Surrogate-model predictions

Q: What does surrogate r2SCAN meta-GGA give for N migration by the vacancy mechanism in HfO2 (space group P21/c) (monoclinic, on O's site, paired with a vacancy of O, charge +1)?
A: The migration barrier is 2.26 eV.